{"compound": "CrW3", "space_group": "Fm-3m, cubic", "method": "ML-r²SCAN", "density of states at the Fermi energy [per eV per atom]": 0.40}